A fitted model's guesses for materials that may not exist

Formula & Functional & Remark & Interface separation energy [J m⁻²] \\
\hline
interface between Ni(111) and VN(001) & ML-r2SCAN+rVV10 & this method failed a lab check & 2.6 \\
interface between Ga(010) and LiCl(110) & ML-r2SCAN+rVV10 & this method failed a lab check & 0.3 \\
interface between Co(0001) and B-terminated TaB2(0001) & ML-r2SCAN+rVV10 & this method failed a lab check & 4.1 \\
interface between La(111) and Sr-terminated SrZrO3(010) & ML-r2SCAN+rVV10 & this method failed a lab check & 1.3 \\
Re(0001) on IrO2(101) (rutile structure) & ML-r2SCAN+rVV10 & this method failed a lab check & 3.7 \\
interface between Sb(0001) and CaTiO3(100) & ML-r2SCAN+rVV10 & this method failed a lab check & 0.3 \\
interface between Cu(111) and rutile-type SiO2(110) & ML-r2SCAN+rVV10 & this method failed a lab check & 0.9 \\
CuZn(110) on CaTiO3(100) (orthorhombic perovskite structure) & ML-r2SCAN+rVV10 & this method failed a lab check & 0.8 \\